Neural-network predictions for real and hypothetical materials

Ge₃Si₂O(AsO₄)₆ (P3̄1c, no. 163) was studied in ML-DFT (r2SCAN), where its predicted direct-gap volume deformation potential a_V equals -5.43 eV.
Within ML-DFT (r2SCAN), KCu7Ga8O16 (C2/m) is found to have a predicted direct-gap volume deformation potential a_V of -5.77 eV.
Within ML-r²SCAN+U, Ti₂Cu₂SnO₈ (P4₂/mnm, no. 136) is found to have a predicted direct-gap volume deformation potential a_V of 0.05 eV.
RaSrAlCrAs₂O₂ (C2/m, no. 12) was studied in ML-DFT (r2SCAN), where its predicted direct-gap volume deformation potential a_V equals -0.52 eV.
Be4As2Te (P-1) was studied in ML-DFT (r2SCAN), where its predicted direct-gap volume deformation potential a_V equals 1.02 eV.
MgTiO3 (Pm-3m) was studied in ML-DFT (r2SCAN), where its predicted direct-gap volume deformation potential a_V equals -2.16 eV.
Within ML-r²SCAN+rVV10, AgBiS₂O₈ (C2/m, no. 12) is found to have a predicted direct-gap volume deformation potential a_V of -0.94 eV.
Sc₁₀CdH₂₅C₂₂N (P1̄, no. 2) was studied in ML-r²SCAN+rVV10, where its predicted direct-gap volume deformation potential a_V equals 0.82 eV.
Ge₂Sb₂O₉ (Cc, no. 9) was studied in ML-DFT (r2SCAN), where its predicted direct-gap volume deformation potential a_V equals -7.96 eV.
scheelite-type dysprosium niobate was studied in ML-DFT (r2SCAN) (remark: 4f levels left out), where its predicted direct-gap volume deformation potential a_V equals -0.55 eV.
Within ML-r²SCAN+rVV10, ScAlSeCl₄ (I4̄, no. 82) is found to have a predicted direct-gap volume deformation potential a_V of -0.27 eV.
Ge₄Pd₉O₂₆ (Pm, no. 6) was studied in ML-DFT (r2SCAN), where its predicted direct-gap volume deformation potential a_V equals -2.13 eV.
Within ML-r²SCAN+rVV10, Ta₂S₉ (P1̄, no. 2) is found to have a predicted direct-gap volume deformation potential a_V of 1.64 eV.
BaBe(CO₃)₂ (P1̄, no. 2) was studied in ML-DFT (r2SCAN), where its predicted direct-gap volume deformation potential a_V equals -0.19 eV.